Estimated by a model fitted to DFT

* sinoite (disilicon dinitride oxide), barium substituting for silicon next to hafnium substituting for silicon (Ba_Si–Hf_Si): ML-estimated HSE E_b for Ba_Si[2-] + Hf_Si[0] ⇌ (Ba_Si–Hf_Si)[2-] (positive if bound) 0.43 eV
* gallium nitride (GaN), calcium substituting for gallium next to selenium substituting for nitrogen (Ca_Ga–Se_N): estimated HSE E_b for Ca_Ga[0] + Se_N[1+] ⇌ (Ca_Ga–Se_N)[1+] (positive if bound) 0.22 eV
* β-silicon nitride (P6₃/m), hafnium substituting for silicon next to phosphorus substituting for nitrogen (Hf_Si–P_N): surrogate HSE E_b for Hf_Si[0] + P_N[2+] ⇌ (Hf_Si–P_N)[2+] (positive if bound) 0.81 eV
* silicon (Si), lattice vacancy next to nickel in an interstitial position (V_Si–Niᵢ): ML-predicted HSE E_b for V_Si[1-] + Niᵢ[0] ⇌ (V_Si–Niᵢ)[1-] (positive if bound) 1.48 eV
* zinc oxide (ZnO), lutetium substituting for zinc next to tellurium substituting for oxygen (Lu_Zn–Te_O): ML-HSE E_b for Lu_Zn[1+] + Te_O[1+] ⇌ (Lu_Zn–Te_O)[2+] (positive if bound) -0.24 eV
* α-quartz silica (P3₂21), beryllium in an interstitial position next to iron in an interstitial position (Beᵢ–Feᵢ): surrogate HSE E_b for Beᵢ[2+] + Feᵢ[2+] ⇌ (Beᵢ–Feᵢ)[4+] (positive if bound) -2.82 eV
* zinc-blende SiGe (F-43m), interstitial Be next to interstitial F, an ordered alloy: ML-predicted HSE E_b for neutral defects (positive if bound) 1.02 eV
* m-hafnium oxide, lutetium substituting for hafnium next to an oxygen self-interstitial (Lu_Hf–Oᵢ): ML-HSE E_b for neutral defects (positive if bound) 1.04 eV